All values below are estimates from a machine-learned model of what the named method would give, not calculations or measurements. Some random noise has been added.

In this work, the segregation energy (final minus initial energy as the dopant leaves the semiconductor interior for the best interface site) for S at a site normally held by Si at the plane of contact between amorphous Dy0.9Si0.1O1.55 and SiGe(001) (remark: an idealized interface; a learned potential made the glass) at the ML-estimated r2SCAN level is -1.1 eV.
The ML-estimated r2SCAN data give the segregation energy per atom (most stable interface position minus a position inside the semiconductor) for an interface between amorphous Zn0.7Zr0.3O1.3 and Si(001) containing a substitutional Ga atom (remark: an idealized interface; a learned potential made the glass) as about 0.07 eV.
For a system consisting of the MoN (rock salt)/Si(110) heterointerface hosting an interstitial vanadium atom (remark: an idealized interface), the ML-estimated r2SCAN best-site segregation energy (interface minus semiconductor interior) is -1.6 eV.
[ML-estimated r2SCAN] The segregation energy (minimum dopant energy over interface sites minus its energy within the semiconductor) for the Au interstitial at the junction of ZrW2 and Si(001) (remark: an idealized interface) is about -3.1 eV.
The table lists the ML-estimated r2SCAN segregation energy (final minus initial energy as the dopant leaves the semiconductor interior for the best interface site) for Cr at an interstitial site at the interface between Rh and Si(001) (remark: an idealized interface) as -1.28 eV.
For the VIr3 (relaxed from COD 1538096)/SiGe(110) interface with an extra Sc atom between lattice sites (remark: an idealized interface), the interfacial dopant segregation energy expected from ML-estimated r2SCAN is -1.84 eV.
According to ML-estimated r2SCAN, the minimum segregation energy (interface minus semiconductor interior, at the most favourable site) for one In atom in place of a host Si atom at the junction of Rh2Ge and SiGe(001) (remark: an idealized interface) equals -1.01 eV.
According to ML-estimated r2SCAN, the interface segregation energy for a substitutional Si atom at the junction of Pd2Si and Ge(111) (remark: an idealized interface) equals -0.4 eV.
At the ML-estimated r2SCAN level, the segregation energy (dopant energy at the best interface site minus that inside the semiconductor) for amorphous Si0.9Ge0.1O2 on Si(001) with the Cu_i defect at the interface (remark: an idealized interface; a learned potential made the glass) is about -0.7 eV.
The ML-estimated r2SCAN bulk-to-interface segregation energy for the S-on-Si substitution at the junction of Y and Si(110) (remark: an idealized interface) is -2.26 eV.
We consider Sn substituting for Si sitting between the amorphous Hf0.5Zr0.5O1.45N0.36 film and the Si(001) surface (remark: an idealized interface; a learned potential made the glass), for which the ML-estimated r2SCAN interface segregation energy (referenced to the dopant inside the semiconductor, negative if the best interface site attracts it) is -0.69 eV.
Note that the ML-estimated r2SCAN segregation energy (final minus initial energy as the dopant leaves the semiconductor interior for the best interface site) for Fe at an interstitial site at the interface that Si(111) forms with VGe2 (CrSi2 type) (remark: an idealized interface) is -2.0 eV.
Modelling interstitial Pt at the Si(001) face beneath a layer of ZrGe (remark: an idealized interface) with ML-estimated r2SCAN, one finds that the bulk-to-interface segregation energy is about -2.90 eV.
What does ML-estimated r2SCAN give for the segregation energy (minimum dopant energy over interface sites minus its energy within the semiconductor) of the Al interstitial at the interface of LaGe on SiGe(110) (remark: an idealized interface)? -2.7 eV.
Note that the ML-estimated r2SCAN dopant segregation energy (positive if the dopant prefers the semiconductor interior to every interface site) for a substitutional Ga atom where amorphous ScTaO4 meets SiGe(001) (remark: an idealized interface; a learned potential made the glass) is -0.1 eV.
In this work, the bulk-to-interface segregation energy for S occupying one Si site in the interfacial region of ScRu/Si(111) (remark: an idealized interface) at the ML-estimated r2SCAN level is -2.7 eV.
The ML-estimated r2SCAN data give the segregation energy (best interface site versus semiconductor bulk, negative values favour pile-up) for the vanadium interstitial located at the Si(111)/Rh (fcc) boundary (remark: an idealized interface) as -1.58 eV.
